Surrogate-model predictions

Q: What does surrogate HSE06 give for Al in place of one Ga atom paired with a B atom occupying a Ga site in monoclinic Ga2O3?
A: The neutral binding energy is 0.01 eV.

Task: estimate the estimated HSE06 result for one Mn atom in an interstitial position next to the As-on-Si substitution in c-Si.
Answer: binding energy for all-neutral constituents 0.36 eV

Task: estimate the estimated HSE06 result for C on B's site next to Ca on B's site in BN in F-43m.
Answer: charge-neutral pair binding energy 5.45 eV

Q: What does surrogate HSE06 give for a nearest-neighbor pair of phosphorus substituting for hafnium and magnesium in place of one hafnium atom in monoclinic HfO2?
A: The defect-pair binding energy for Mg_Hf(0) + P_Hf(+1) → Mg_Hf–P_Hf(+1) is 0.98 eV.